Approximate values from a learned model for real and hypothetical materials

ML-DFT-HSE06 run on ZrSi2O6 in C2/c, (11-1) face, from the bulk band edges finished: EA = 2.65 eV
ML-DFT-r2SCAN run on Ti3HfC4 in Cmmm finished: dielectric loss factor ε″ at 633 nm wavelength = 16.3